Approximate values: calculated results with some random noise added.

The predicted activation energy of diffusion for diffusion of platinum-site nickel via platinum vacancies in platinum (Pt), using approximate r²SCAN, is about 2.3 eV.
Approximate r2SCAN (VASP, on a learned potential's structure, cutoff ev: 450, mesh ang: 32) predicts the segregation energy per defect for a Σ9(221) GB in iridium containing a monovacancy at the large-volume site to be -1.59 eV.
The approximate r²SCAN value of the energy relative to the main interface site (as an interstitial, in the interior of Si) for the Si$_{0.5}$Ge$_{0.5}$/Si(001) heterojunction with H incorporated interstitially at the interface (at a coverage of 1.69 × 10¹⁴ atoms cm⁻²) (remark: the alloy is an ordered stand-in) is about 0.06 eV.
If approximate HSE is used for Cl as an interstitial at the interface of Al0.5Ga0.5As on GaAs(001) (1.56×10¹⁴ per cm²), the resulting energy relative to the main interface site (as an interstitial, in the interior of Al0.5Ga0.5As) is 0.07 eV.
For the InOCl/BN vdW heterojunction, approximate r2SCAN+rVV10 with HSE06 band edges gives the electron barrier from the lower sheet into the upper as about -3.54 eV.
Approximate r²SCAN | the $\mathrm{Bi_{Si}}$–$\mathrm{Cl_{i}}$ complex in silicon (Si) | metastable transition level above valence band (+1/0) | 0.11 eV
For the $\mathrm{Sn_{C}}$–$\mathrm{Sn_{C}}$ complex in carbon (C) (Fd$\bar{3}$m) (remark: Sn_C–Sn_C(+2) may not be converged; Sn_C–Sn_C(+1) may not be converged), the transition level above valence band (+2/+1) expected from approximate r²SCAN is about 0.91 eV.
We consider F on O's site next to Ti on Al's site in alpha-Al2O3 (R-3c), for which the approximate HSE binding energy (positive if they attract) (between neutral defects) is about 2.51 eV.
